Zn4CrCo7Sn7Se12 (P-42m), (201) slab by ML-RPBE => CO adsorption energy using the revised PBE functional of Hammer, Hansen and Nørskov -1.3 eV
C24H24N2O12 (P-1), (-112) slab by an ML model of the study of adsorption in HSE06+D4 (starting from r²SCAN's structures) => ΔE_ads(CO) at the HSE06-D4 level -0.3 eV
L12 AuNi3, (111) slab by ML-DFT (r2SCAN) => NH3 adsorption energy (r2SCAN) -0.8 eV
Eu3Tl2 (P4/mbm), (111) slab by ML-RPBE => RPBE-calculated hydrogen adsorption energy ΔE_H* -0.5 eV